monoclinic Al2InScO6 (space group P2_1/m); ML-r2SCAN; energy separation between the two lowest conduction bands: 0.93 eV
CaAc2Te4 (space group I422); ML-r²SCAN+rVV10; energy separation between the two lowest conduction bands: 0.34 eV
triclinic C16H8F8Br4S2 (space group P-1); ML-r²SCAN+rVV10; energy separation between the two lowest conduction bands: 0.14 eV
trigonal Zn2Cu2O5H2 (space group P-3m1); ML-r²SCAN+rVV10; energy separation between the two lowest conduction bands: 0.14 eV
CdInGaS4 (space group I-4m2); ML-r2SCAN; energy separation between the two lowest conduction bands: 1.41 eV
triclinic Bi6SbI10 (space group P-1); ML-r²SCAN+rVV10; energy separation between the two lowest conduction bands: 0.21 eV
triclinic C22H24N4S8 (space group P-1); ML-r²SCAN+rVV10; energy separation between the two lowest conduction bands: 0.13 eV
orthorhombic CdCa2AsP (space group Cmc2_1); ML-r²SCAN+rVV10; energy separation between the two lowest conduction bands: 0.25 eV
tetragonal Sc2Rb2P2O (space group I4/mmm); ML-r2SCAN; energy separation between the two lowest conduction bands: 1.46 eV
trigonal Ca3Si3Bi4C2O18 (space group P3); ML-r2SCAN; energy separation between the two lowest conduction bands: 0.35 eV
rhombohedral InScTe3 (space group R3m); ML-r²SCAN+rVV10; energy separation between the two lowest conduction bands: 0.41 eV
monoclinic OsNa2Br6 (space group P2_1/c); ML-r²SCAN+rVV10; energy separation between the two lowest conduction bands: 0.02 eV
TbKSe2 (space group I41md); ML-r2SCAN; energy separation between the two lowest conduction bands: 0.45 eV
monoclinic Li18H20N6O10 (space group C2); ML-r²SCAN+rVV10; energy separation between the two lowest conduction bands: 1.22 eV
orthorhombic HfCa2Te4 (space group Cmmm); ML-r2SCAN; energy separation between the two lowest conduction bands: 0.50 eV
triclinic AlGaZnTe3Se (space group P1); ML-r²SCAN+rVV10; energy separation between the two lowest conduction bands: 0.55 eV
orthorhombic Sr4Ag2GePb9S16 (space group I222); ML-r2SCAN; energy separation between the two lowest conduction bands: 0.21 eV
monoclinic BiH3PbO4 (space group P2); ML-r²SCAN+rVV10; energy separation between the two lowest conduction bands: 0.60 eV
Ge20H19PbO4S (space group P1); ML-r²SCAN+rVV10; energy separation between the two lowest conduction bands: 0.31 eV
tetragonal Ga2HgTe4 (space group I-4); ML-r²SCAN+rVV10; energy separation between the two lowest conduction bands: 0.61 eV
C13H12F2P4OPb (space group P-1); ML-r²SCAN+rVV10; energy separation between the two lowest conduction bands: 0.07 eV
monoclinic MgCdSbO4F (space group C2/c); ML-r2SCAN; energy separation between the two lowest conduction bands: 2.72 eV
monoclinic V2CaBa3O9 (space group P2_1/c); ML-r2SCAN; energy separation between the two lowest conduction bands: 0.00 eV
monoclinic URh2K2Se6 (space group C2/m); ML-r²SCAN+rVV10; energy separation between the two lowest conduction bands: 0.27 eV